# Learned estimates of DFT results for materials that may not exist

compound	symmetry	functional	optical dielectric constant
tetragonal AgAl₂TaO₆ (silver aluminum tantalum oxide)	I4₁/a	ML-DFT-HSE06	3.4